Rough figures, taken from calculations and perturbed at random.

Turning to Cl on O's site next to Cu on Zn's site in wurtzite ZnO (P63mc), the approximate r²SCAN lowest energy found relative to the nearest pair (charge 0, 4.57 Å apart) amounts to 0.54 eV.
For reference, the approximate r²SCAN lowest energy found relative to the nearest pair (charge -2, 4.63 Å apart) for a substitutional C impurity at the O site next to a substitutional Hf impurity at the Zr site in monoclinic ZrO$_2$ (P2$_1$/c, no. 14) is -0.2 eV.
The approximate r²SCAN result for the lowest energy found relative to the nearest pair (charge +2, 4.03 Å apart) of a substitutional N impurity at the O site next to a substitutional W impurity at the In site in bixbyite In$_2$O$_3$ is 1.0 eV.
Within approximate r²SCAN, the lowest energy found relative to the nearest pair (charge +1, 3.53 Å apart) for a substitutional Al impurity at the Ga site next to a substitutional F impurity at the O site in β-Ga$_2$O$_3$ (C2/m, no. 12) comes to about 0.16 eV.
The approximate r²SCAN prediction for the lowest energy found relative to the nearest pair (charge 0, 4.36 Å apart) of a C-on-Si antisite next to a substitutional Ge impurity at the Si site in 4H-SiC is about 0.08 eV.
The approximate r²SCAN result for the lowest energy found relative to the nearest pair (charge -3, 3.98 Å apart) of a substitutional P impurity at the S site next to a substitutional Ti impurity at the Mo site in molybdenite (MoS$_2$) (P6$_3$/mmc, no. 194) (remark: P_S–Ti_Mo(-3) may not be converged) is -0.72 eV.
We consider Ta on Zr's site next to a vacancy of O in monoclinic ZrO2 (P21/c), for which the approximate r²SCAN lowest energy found relative to the nearest pair (charge +3, 5.02 Å apart) is about -0.26 eV.
Note on substitutional In next to substitutional P in Ge: lowest energy found relative to the nearest pair (charge 0, 4.01 Å apart) with approximate r²SCAN is about 0.6 eV.
Approximate r²SCAN predicts the lowest energy found relative to the nearest pair (charge +1, 4.9 Å apart) for a substitutional Al impurity at the Ga site next to a substitutional Sn impurity at the In site in ZnGaInO$_4$ (P2/m, no. 10, ordered alloy) to be 0.14 eV.
Turning to As on N's site next to Sn on Ga's site in wurtzite GaN (P63mc), the approximate r²SCAN lowest energy found relative to the nearest pair (charge +1, 4.54 Å apart) amounts to -0.17 eV.
Estimated lowest energy found relative to the nearest pair (charge -2, 4.52 Å apart) for substitutional Al next to substitutional In in Si (approximate r²SCAN): about -0.50 eV.
The approximate r²SCAN number for the lowest energy found relative to the nearest pair (charge -1, 5.67 Å apart) of a substitutional Cu impurity at the Ga site next to a substitutional Si impurity at the Ga site in GaAs is about 0.07 eV.
The approximate r²SCAN value of the lowest energy found relative to the nearest pair (charge +2, 4.51 Å apart) for a substitutional Si impurity at the Ga site next to a substitutional Sn impurity at the Ga site in ZnGaInO$_4$ (P2/m, no. 10, ordered alloy) is about -0.2 eV.
